Estimates for ideal, clean interfaces

Formula & Method & Remark & W$_{sep}$ [J m-2] \\
\hline
I4/mmm NbPd3(101) on Fm-3m CaO(100) & ML-r2SCAN+rVV10 & this method failed a lab check: work of separation & 1.68 \\
La(111) on BaWO4(001) (scheelite structure) & ML-r2SCAN+rVV10 & this method failed a lab check: a work of adhesion's change between two substrates & 0.93 \\
cubic V$_3$Sn(111)/hexagonal Ho(0001) & ML-r2SCAN+rVV10 & - & 3.32 \\
hexagonal Pt$_2$Ge(10$\bar{1}$0)/AlB2-type YbSi$_2$(11$\bar{2}$0) & ML-r2SCAN+rVV10 & - & 3.24 \\